A fitted model's guesses for real and hypothetical materials (not calculations).

ML-HSE06 with spin–orbit coupling predicts that the Ga0.875In0.125As/Al0.75Ga0.25As0.875P0.125 heterojunction (substrate: GaAs(001)) (remark: this method failed a lab check) has a valence band offset of the first layer with respect to the second layer of 0.54 eV. ML-HSE06 with spin–orbit coupling predicts that Al0.125Ga0.875Sb/Al0.0625Ga0.9375As on GaAs(001) (remark: this method failed a lab check) has a valence band offset of the first layer with respect to the second layer of 1.14 eV. ML-HSE06 with spin–orbit coupling predicts that the Ga0.6875In0.3125P/GaP heterojunction (substrate: GaP0.9375Sb0.0625(001)) (remark: this method failed a lab check) has a valence band offset of the first layer with respect to the second layer of 0.09 eV. ML-HSE06 with spin–orbit coupling gives the AlAs/Al0.9375Ga0.0625As0.9375Sb0.0625 heterojunction (substrate: GaAs(001)) (remark: this method failed a lab check) a valence band offset of the first layer with respect to the second layer of -0.21 eV. ML-HSE06 with spin–orbit coupling predicts that the GaSb0.9375As0.0625/AlP heterojunction (substrate: In0.5Al0.5P(001)) (remark: this method failed a lab check) has a valence band offset of the first layer with respect to the second layer of 1.90 eV. ML-HSE06 with spin–orbit coupling gives In0.375Ga0.625Sb/Al0.1875Ga0.8125Sb on Al0.1875Ga0.8125Sb(001) (remark: this method failed a lab check) a valence band offset of the first layer with respect to the second layer of 0.21 eV. ML-HSE06 with spin–orbit coupling gives the Zn0.75Mg0.25O/Ga0.5Al0.5N heterojunction (substrate: ZnO(0001)) (remark: this method failed a lab check) a valence band offset of the first layer with respect to the second layer of 0.09 eV. ML-HSE06 with spin–orbit coupling gives the In0.5625Al0.3125Ga0.125As/Ga0.4375Al0.5625Sb heterojunction (substrate: InP(001)) (remark: this method failed a lab check) a valence band offset of the first layer with respect to the second layer of -0.81 eV. ML-HSE06 with spin–orbit coupling gives the In0.0625Ga0.9375As0.875Sb0.125/Al0.9375In0.0625P heterojunction (substrate: AlAs0.625P0.375(001)) (remark: this method failed a lab check) a valence band offset of the first layer with respect to the second layer of 1.26 eV. ML-HSE06 with spin–orbit coupling gives In0.875Ga0.125As0.4375P0.5625/GaP0.25Sb0.75 on GaAs(001) (remark: this method failed a lab check) a valence band offset of the first layer with respect to the second layer of -0.82 eV. ML-HSE06 with spin–orbit coupling predicts that the Ga0.75In0.25As/In0.375Al0.625As0.875P0.125 heterojunction (substrate: Si0.835Ge0.165(001)) (remark: this method failed a lab check) has a valence band offset of the first layer with respect to the second layer of 0.35 eV. ML-HSE06 with spin–orbit coupling predicts that the In0.6875Ga0.3125As0.75Sb0.25/In0.5Ga0.5As0.875Sb0.125 heterojunction (substrate: GaSb(001)) (remark: this method failed a lab check) has a valence band offset of the first layer with respect to the second layer of -0.01 eV. ML-HSE06 with spin–orbit coupling gives the Ga0.625In0.375As/In0.6875Ga0.3125P0.3125Sb0.6875 heterojunction (substrate: In0.875Al0.125As(001)) (remark: this method failed a lab check) a valence band offset of the first layer with respect to the second layer of -0.38 eV. ML-HSE06 with spin–orbit coupling gives In0.25Ga0.75As/In0.5Al0.25Ga0.25P on GaAs(001) (remark: this method failed a lab check) a valence band offset of the first layer with respect to the second layer of 0.72 eV. ML-HSE06 with spin–orbit coupling gives InAs0.375P0.625/In0.375Al0.625Sb on GaSb(001) (remark: this method failed a lab check) a valence band offset of the first layer with respect to the second layer of -0.61 eV. ML-HSE06 with spin–orbit coupling predicts that the GaP0.375As0.625/Ge0.84375Si0.15625 heterojunction (substrate: GaAs(001)) (remark: this method failed a lab check) has a valence band offset of the first layer with respect to the second layer of -0.55 eV. ML-HSE06 with spin–orbit coupling predicts that the In0.1875Al0.5625Ga0.25As/In0.125Al0.875As0.625P0.375 heterojunction (substrate: GaAs(001)) (remark: this method failed a lab check) has a valence band offset of the first layer with respect to the second layer of 0.39 eV. ML-HSE06 with spin–orbit coupling gives the GaP0.1875As0.8125/In0.4375Al0.5Ga0.0625As heterojunction (substrate: GaAs(110)) (remark: this method failed a lab check) a valence band offset of the first layer with respect to the second layer of 0.00 eV. ML-HSE06 with spin–orbit coupling predicts that the Zn0.375Mg0.625Se0.625Te0.375/Ga0.25In0.75As heterojunction (substrate: InP(001)) (remark: this method failed a lab check) has a valence band offset of the first layer with respect to the second layer of -0.79 eV. ML-HSE06 with spin–orbit coupling predicts that the In0.375Al0.625As0.4375Sb0.5625/In0.0625Ga0.9375As0.3125Sb0.6875 heterojunction (substrate: In0.375Al0.625As(001)) (remark: this method failed a lab check) has a valence band offset of the first layer with respect to the second layer of -0.30 eV. ML-HSE06 with spin–orbit coupling predicts that the Ge0.96875Si0.03125/Mg0.9375Zn0.0625S heterojunction (substrate: ZnSe(001)) (remark: this method failed a lab check) has a valence band offset of the first layer with respect to the second layer of 2.54 eV. ML-HSE06 with spin–orbit coupling predicts that Al0.0625Ga0.9375As0.8125P0.1875/GaAs0.9375P0.0625 on AlP0.75Sb0.25(001) (remark: this method failed a lab check) has a valence band offset of the first layer with respect to the second layer of -0.08 eV. ML-HSE06 with spin–orbit coupling gives the In0.0625Al0.8125Ga0.125As0.9375Sb0.0625/Ga0.125Al0.875As heterojunction (substrate: GaAs(001)) (remark: this method failed a lab check) a valence band offset of the first layer with respect to the second layer of 0.22 eV. ML-HSE06 with spin–orbit coupling predicts that the GaAs/In0.625Ga0.375As0.9375P0.0625 heterojunction (substrate: InAs(001)) (remark: this method failed a lab check) has a valence band offset of the first layer with respect to the second layer of 0.22 eV.